Estimates, from a fitted model

Yes — the room-temperature ML-estimated a lattice parameter of P31c Re3S7Br7 is 0.968 nm.
Does anyone have the ML-estimated lattice constant a of DyNi1.57Ge2.43 (space group P4/nmm) handy?
It's 3.943 angstroms.
Recall: the ML-estimated lattice constant a of RbCu2Ta3O10 (P4/mmm) is 4.17 Å.